A fitted model's guesses for materials that may not exist.

Q: What does ML-r2SCAN+rVV10 give for a TcP$_{3}$(100) (Pnma)/C(0001) (P6$_{3}$/mmc) stack?
A: The shortest film–substrate distance is 3.30 Å.